A fitted model's guesses for real and hypothetical materials (not calculations).

1. TaPt<sub>3</sub> deposited on 4H-SiC(0001): ML-r²SCAN with HSE06 band edges (remark: this method failed a lab check) Schottky barrier height for electrons 1.7 eV
2. Ca<sub>2</sub>In deposited on Si(111), with H segregated at the interface: ML-r²SCAN with HSE06 band edges (remark: this method failed a lab check) Schottky barrier height for electrons 0.5 eV
3. Nb<sub>4</sub>N<sub>5</sub> deposited on Si(111): ML-r²SCAN with HSE06 band edges (remark: this method failed a lab check) Schottky barrier height for electrons 0.5 eV
4. TaRh<sub>3</sub> deposited on 6H-SiC(000-1): ML-r²SCAN with HSE06 band edges (remark: this method failed a lab check) Schottky barrier height for electrons 1.0 eV
5. TiPt<sub>3</sub> deposited on CdTe(001): ML-r²SCAN with HSE06 band edges (remark: this method failed a lab check) Schottky barrier height for electrons 0.6 eV
6. HfRu deposited on BAs(001): ML-r²SCAN with HSE06 band edges (remark: this method failed a lab check) Schottky barrier height for electrons 1.2 eV
7. ErSi deposited on InAlP<sub>2</sub>(110): ML-r²SCAN with HSE06 band edges (remark: this method failed a lab check; 4f levels left out) Schottky barrier height for electrons 0.9 eV
8. Pt<sub>2</sub>Te<sub>3</sub> deposited on 6H-SiC(000-1): ML-r²SCAN with HSE06 band edges (remark: this method failed a lab check) Schottky barrier height for electrons 1.3 eV
9. Ti<sub>2</sub>Pd<sub>3</sub> deposited on Si(111), with Sc segregated at the interface: ML-r²SCAN with HSE06 band edges (remark: this method failed a lab check) Schottky barrier height for electrons 0.4 eV
10. TiCr<sub>2</sub> deposited on GaN(10-10): ML-r²SCAN with HSE06 band edges (remark: this method failed a lab check) Schottky barrier height for electrons 0.7 eV
11. Au3In on GaAs(110): ML-r²SCAN with HSE06 band edges (remark: this method failed a lab check) Schottky barrier height for electrons 0.9 eV
12. AuZn deposited on ZnO(000-1): ML-r²SCAN with HSE06 band edges (remark: this method failed a lab check) Schottky barrier height for electrons 0.2 eV
13. VIr deposited on Si(111): ML-r²SCAN with HSE06 band edges (remark: this method failed a lab check) Schottky barrier height for electrons 0.6 eV
14. Pt deposited on AlGaN<sub>2</sub>(10-10): ML-r²SCAN with HSE06 band edges (remark: this method failed a lab check) Schottky barrier height for electrons 2.3 eV
15. ZrCr<sub>2</sub> deposited on Ge(001): ML-r²SCAN with HSE06 band edges (remark: this method failed a lab check) Schottky barrier height for electrons 0.4 eV
16. PdSb deposited on GaSb(001): ML-r²SCAN with HSE06 band edges (remark: this method failed a lab check) Schottky barrier height for electrons 0.4 eV